Machine-learning estimates, not calculations

1. 4H-SiC, extra H atom between lattice sites adjacent to the Te_Si substitutional defect: surrogate HSE06 binding energy (positive if they attract) (Te_Si(0) + H_i(-1) → Te_Si–H_i(-1)) 0.52 eV
2. monoclinic ZrO2 (P21/c), substitutional Cl on the O site adjacent to one Ba atom in place of a host Zr atom: ML-estimated HSE06 pair binding energy (Ba_Zr(0) + Cl_O(+3) → Ba_Zr–Cl_O(+3)) 1.27 eV